- La5V3O13 [P63/m]: ML-r2SCAN meta-GGA slope of E_g versus pressure -3 meV/GPa
- (10-11)-oriented trigonal germanium difluoride surface [No. 164], from the bulk band edges: ML-HSE06 hybrid DFT conduction band minimum below the vacuum level 2.3 eV